Approximate values: calculated results with some random noise added.

Approximate r²SCAN migration energy along [0 0 1] for interstitial chromium (Cr_i) diffusion in polar orthorhombic HfO2 (Pca21, charge state 0, unpaired electrons: 2) (remark: If the spin changes on the way, to 4 unpaired electrons, the barrier in r2SCAN could be as low as 1.75 eV; If the spin changes on the way, to 4 unpaired electrons, the barrier in HSE06 could be as low as 1.60 eV): 1.88 eV.
For Ti migration by the interstitial mechanism in La2O3 (P-3m1, hexagonal, charge +4) (remark: The lowest form's or the saddle's largest moves, in the smaller cell and then in HSE06, add up to over 0.8 Å, so HSE06's value is less sure), the approximate HSE barrier to migration along the (0 0 1) plane is about 1.08 eV.
Next is Va_O-mediated Cl_O diffusion in corundum Al2O3 (R-3c, charge state +3), where approximate r²SCAN puts the 3D migration energy barrier Em at 1.90 eV.
The predicted 3D migration energy barrier Em for interstitial arsenic (As_i) diffusion in rhombohedral LiO3Ta (R3c, charge state +5) (remark: The lowest form's or the saddle's largest moves, in the smaller cell and then in HSE06, add up to over 0.8 Å, so HSE06's value is less sure), using approximate HSE, is 3.1 eV.
